A fitted model's guesses for known or invented materials:

CsGeMoO4(AsO4) [#143] was studied in ML-r2SCAN, where its high-frequency dielectric constant ε∞ (r2SCAN) equals 2.96. Sr3Mg3Ge6Te8O4 [#99] was studied in ML-r2SCAN, where its high-frequency dielectric constant ε∞ (r2SCAN) equals 15.0. La2NCl3 [I41] was studied in ML-r²SCAN and HSE06, where its ε_inf equals 4.09. Within ML-r2SCAN, strontium diphosphate [#165] is found to have an ε_inf of 2.61. Within ML-HSE06, C8H11N9O5 [#11] is found to have an ε_inf of 2.85. C6H6KNaO7 [#2] was studied in ML-HSE06, where its ε_inf equals 2.35. Bi3Ga5Se12 [#2] was studied in ML-HSE06, where its ε_inf equals 8.6. Within ML-r2SCAN, cadmium metavanadate [#62] is found to have an ε_inf of 5.36. Within ML-r2SCAN, silver tetrachlorogallate [#82] is found to have a high-frequency dielectric constant ε∞ (r2SCAN) of 2.95. Within ML-r2SCAN, ordered Hf0.125Zr0.875S2 [#15] is found to have an ε_inf of 8.1. Sm2CuZrO6 [#1] was studied in ML-r²SCAN+U, where its ε_inf equals 4.64. Within ML-HSE06, MnC6N2H4Ag2 [#4] is found to have an ε_inf of 3.56.